# Output of a DFT surrogate for real and hypothetical materials

ML-DFT (r2SCAN) run on Sb (P6₃/mmc, No. 194), neutral vacancy, Sb-rich regime finished: energy of formation = 1.2 eV
ML-DFT (r2SCAN) run on MnNiSi2 (Cm) finished: electrical resistivity at 300 K = 52 uOhm cm